Machine-learning estimates, not calculations

| compound | symmetry | system | functional | remark | result |
|---|---|---|---|---|---|
| zinc-blende InP | - | As_In-Mg_In pair | estimated HSE06 | - | binding energy (Fermi level at the conduction band's bottom) 0.12 eV |
| diamond-cubic Ge | Fd-3m | S substituting for Ge and P occupying one Ge site on neighbouring sites | estimated HSE06 | shallow levels aren't counted | +1/-1 thermodynamic level below the CBM 0.01 eV |
| rutile GeO2 | - | Ti_Ge-Cu_i complex | ML-estimated HSE06 | - | binding energy for Ti_Ge(0) + Cu_i(0) → Ti_Ge–Cu_i(0) 0.27 eV |
| CaF2 | Fm-3m | single O atom replacing F directly beside Se on the F sublattice | ML-HSE06 | - | energy released by the reaction O_F(0) + Se_F(0) → O_F–Se_F(0) 1.73 eV |
| monoclinic HfO2 | - | nearest-neighbor pair of substitutional La on the Hf sublattice and a F_O substitution | estimated HSE06 | shallow levels aren't counted | E(+1/0) − E_VBM 0.51 eV |
| HfSiO4 | - | Sb(i), q = +5, zircon-type | ML-estimated r2SCAN | - | hopping barrier for long-range diffusion 1.91 eV |
| cubic BAs | - | nearest-neighbor pair of interstitial H and an Y_B substitution | ML-estimated HSE06 | shallow levels aren't counted | ε(+1/-1) referenced to the valence band edge 0.98 eV |
| wurtzite GaN | P63mc | nearest-neighbor pair of a F_i interstitial and Hf in place of one Ga atom | estimated HSE06 | - | E_B (neutral) 3.55 eV |
| InGaZnO4 | P2/m | Cd on In's site next to W on In's site, an ordered alloy | surrogate HSE06 | - | binding energy (positive if they attract) (Cd_In(-1) + W_In(+3) → Cd_In–W_In(+2)) 1.18 eV |
| bixbyite Sc2O3 | - | lutetium in place of one scandium atom next to an extra, interstitial lithium atom | ML-estimated HSE06 | shallow levels aren't counted | ε(+1/-1) − E_V 5.39 eV |
| 4H-SiC | P63mc | Ni_C-O_i complex | ML-predicted HSE06 | - | binding energy associated with Ni_C(-2) + O_i(0) → Ni_C–O_i(-2) 1.21 eV |
| hexagonal La2O3 | P-3m1 | nearest-neighbour configuration of C occupying one La site and C substituting for La | estimated HSE06 | shallow levels aren't counted | transition level above valence band (+5/+4) 0.12 eV |